| Formula | Space group | Case | Theory | Remark | Result |
|---|---|---|---|---|---|
| orthorhombic Rh₂S₃(100) covered by orthorhombic V₃B₄(001) | - | - | ML-r2SCAN+rVV10 with HSE06 band edges | this method failed a lab check | electron barrier height 0.4 eV |
| AuPdSn₂Sr₂ | P6̄m2 | - | ML-PBEsol+SOC | - | ρ(300 K) 28 μΩ·cm |
| O₄RuZr | I4₁md | Zr_Ru–Ru_Zr double antisite, charge: 0 | ML-DFT (r2SCAN) | - | antisite pair formation energy (nearby sites) 0.2 eV |
| Cmcm Hf3AlN(001) on Pnma SrTa2O6(100) | - | - | ML-r2SCAN+rVV10 | this method failed a lab check | separation work 1.8 J m⁻² |
| AlCu₄V | P4/mmm | - | ML-DFT (r2SCAN) | - | ħω_p 4.6 eV |
| amorphous Ge29Se71 | - | - | ML-r2SCAN+rVV10 | a learned potential made the glass | formation energy E_f -0.2 eV atom⁻¹ |
| wurtz-stannite Cu₂HgSiSe₄(010) covered by monoclinic MoO₂(010) | - | - | ML-r2SCAN+rVV10 with HSE06 band edges | this method failed a lab check | electron barrier height 0.4 eV |
| CaGe on InAlP2(001) | - | - | ML-r2SCAN with HSE06 band edges | this method failed a lab check | electron barrier height 0.8 eV |
| CaO₆Rh₂Ru | R3 | - | ML-DFT (r2SCAN) | - | K0 198 GPa |
| a-Sn–Te–S (17 at.% Sn, 48 at.% Te and 35 at.% S) | - | - | ML-r2SCAN+rVV10 | a learned potential made the glass | ρ 4.8 g/cm³ |
| orthorhombic SiS₂(010)/cubic GaSb(110) interface | - | - | ML-r2SCAN+rVV10 | this method failed a lab check | separation work 0.1 J m⁻² |
| Ti₂Ga₃/H-terminated diamond(001) interface | - | - | ML-r2SCAN with HSE06 band edges | this method failed a lab check | electron barrier height 4.9 eV |
| FeTi3 | P63/mmc | neutral Fe vacancy, Fe-rich | ML-DFT (r2SCAN) | - | defect formation enthalpy ΔHf 1.9 eV |
| CoCr₄Rh | P4mm | - | ML-DFT (r2SCAN) | - | formation energy per atom 0.1 eV atom⁻¹ |
| Pd | Fm-3m | dilute La solute | ML-DFT (r2SCAN) | - | solution energy relative to the elemental solute -2.6 eV |
| N₈O₂₃Ta₄ | P1 | (011̄) slab | ML-r2SCAN+U+rVV10 | - | surface formation energy 0.3 J m⁻² |